Estimated by a model fitted to DFT

When a vacancy of C next to interstitial Mn in 4H-SiC (space group P63mc) is calculated with ML-estimated HSE06, the binding energy (positive if they attract) (v_C(-1) + Mn_i(0) → v_C–Mn_i(-1)) is 3.72 eV.
We ran estimated HSE06 on the 1NN complex of the K_Hf substitutional defect with Na substituting for Hf in ferroelectric orthorhombic HfO2 and found that its pair binding energy (K_Hf(+1) + Na_Hf(-1) → K_Hf–Na_Hf(0)) is 1.86 eV.
We ran ML-HSE06 on the Y_Ga-Zn_Ga pair in wurtzite GaN (space group P63mc) and found that its association energy for Y_Ga(0) + Zn_Ga(-1) → Y_Ga–Zn_Ga(-1) is 0.05 eV.
When Ag on Si's site next to Au on Si's site in diamond cubic Si (space group Fd-3m) is calculated with surrogate HSE06, the binding energy (positive if they attract) (Fermi level at the conduction band's bottom) is 1.43 eV.
We ran estimated HSE06 on the As_Al-C_Al complex in α-Al2O3 (space group R-3c) and found that its binding energy at E_F = the valence band's top is -0.51 eV.